Machine-learning estimates, not calculations

surrogate HSE06 predicts that an extra C atom between lattice sites with substitutional C on the Al site as its nearest neighbour in θ-Al2O3 has a fixed-charge binding energy (q = +2) of 1.76 eV. surrogate HSE06 gives Te at a C site next to Y at a C site in C (space group Fd-3m) (remark: shallow levels aren't counted) a +1/0 transition level relative to the CBM (downward) of 1.18 eV. ML-predicted HSE06 predicts that interstitial C in the first coordination shell of Zr substituting for Si in beta-Si3N4 (space group P63/m) has a binding energy of the -1 complex of 1.16 eV. ML-HSE06 predicts that Fe in place of one Hf atom next to Mg substituting for Hf in baddeleyite-type HfO2 (remark: shallow levels aren't counted) has a position of the -1/-3 level above the VBM of 1.8 eV. ML-estimated HSE06 predicts that a nearest-neighbor pair of Y substituting for Ga and P substituting for N in wurtzite GaN has a binding energy (positive if they attract) (P_N(+1) + Y_Ga(0) + 3 h⁺ → P_N–Y_Ga(+4)) of 0.2 eV. ML-estimated r2SCAN predicts that Ti_Ga–V_Ga pair with charge -4 in GaSb (zinc-blende) has a migration energy of 1.94 eV. ML-predicted r2SCAN gives the Co interstitial in charge state +1 in litharge-type SnO a kinetic barrier to long-range diffusion of 0.74 eV. ML-predicted HSE06 predicts that the Be_La-Ni_i pair in A-La2O3 has a binding energy (positive if they attract) (Be_La(-2) + Ni_i(-1) → Be_La–Ni_i(-3)) of 1.39 eV.